# Estimates from a network trained on simulations for known or invented materials

| compound | theory | remark | Young's modulus [GPa] |
|---|---|---|---|
| amorphous 59MgO–20HfO$_{2}$–11WO$_{3}$–10SiO$_{2}$ (mol%) | ML-r²SCAN+rVV10 | a learned potential made the glass | 113 |